Within ML-r2SCAN, Ca2GaSb2NO7 (#187) is found to have a vibrational free energy (100 K) of 66 meV/atom. Gd2MoO6 (#14) was studied in ML-r2SCAN, where its Debye temperature of the mean phonon frequency equals 655 K.